CoFeTeO₆ [P312]; ML-r2SCAN+U shifted to the HSE06 gap; birefringence Δn at long wavelengths 0.081
CaSr7W8O24 [P2]; ML-r2SCAN+U shifted to the HSE06 gap; birefringence Δn at long wavelengths 0.37